Machine-learning estimates, not calculations

| formula | symmetry | case | method | result |
|---|---|---|---|---|
| diamond-cubic Ge | - | substitutional silicon next to substitutional zirconium | surrogate HSE06 | pairing energy (energy released on pairing) for neutral pair from neutral constituents 0.02 eV |
| diamond (C) | - | substitutional tin next to a sodium interstitial defect | ML-predicted HSE06 | pairing energy (energy released on pairing) for E$_F$ = E$_v$ + E$_g$/2 0.03 eV |
| sapphire (Al$_2$O$_3$) | - | lanthanum on the aluminum site next to a fluorine interstitial defect | ML-HSE06 | pairing energy (energy released on pairing) for La$_{Al}^{•}$ + F$_{i}^{•}$ ⇌ (La$_{Al}$-F$_{i}$)$^{••}$ 0.76 eV |
| wurtzite BeO | P63mc | Fe on Be's site next to N on O's site | estimated HSE06 | pairing energy (energy released on pairing) for Fe$_{Be}$′′ + N$_{O}$′ ⇌ (Fe$_{Be}$-N$_{O}$)′′′ -1.03 eV |
| beta-Ga$_2$O$_3$ | C2/m | carbon interstitial defect next to a nitrogen interstitial defect | ML-HSE06 | pairing energy (energy released on pairing) for Fermi level at the host's own trapped hole's level -1.1 eV |
| monoclinic ZrHfO$_4$ | Pc | beryllium on the zirconium site next to carbon on the zirconium site, an ordered alloy | ML-HSE06 | pairing energy (energy released on pairing) for Be$_{Zr}^{×}$ + C$_{Zr}^{×}$ ⇌ (Be$_{Zr}$-C$_{Zr}$)$^{×}$ 1.47 eV |
| ferroelectric orthorhombic HfO$_2$ | - | boron on the hafnium site next to niobium on the hafnium site | surrogate HSE06 | pairing energy (energy released on pairing) for neutral pair from neutral constituents 3.27 eV |
| wurtzite AlN | P63mc | C on Al's site next to P on Al's site | ML-HSE06 | pairing energy (energy released on pairing) for C$_{Al}$′ + P$_{Al}^{×}$ ⇌ (C$_{Al}$-P$_{Al}$)′ 2.36 eV |
| m-ZrO$_2$ | - | aluminum on the zirconium site next to silicon on the zirconium site | estimated HSE06 | pairing energy (energy released on pairing) for Al$_{Zr}$′ + Si$_{Zr}^{×}$ ⇌ (Al$_{Zr}$-Si$_{Zr}$)′ 0.68 eV |
| alpha-quartz SiO2 | P3221 | Fe on Si's site next to interstitial Fe | estimated HSE06 | pairing energy (energy released on pairing) for n-type limit, E$_F$ = E$_c$ 0.48 eV |
| c-BN | - | gallium on the boron site next to a copper interstitial defect | ML-HSE06 | pairing energy (energy released on pairing) for n-type limit, E$_F$ = E$_c$ 0.9 eV |
| beta-Si$_3$N$_4$ | P6$_3$/m | zirconium on the silicon site next to an oxygen interstitial defect | ML-HSE06 | pairing energy (energy released on pairing) for Zr$_{Si}^{×}$ + O$_{i}^{×}$ ⇌ (Zr$_{Si}$-O$_{i}$)$^{×}$ 0.95 eV |